Estimates, from a fitted model

Bear in mind that CaCu2SnS4 has an ML-estimated electron affinity of 3.6 eV.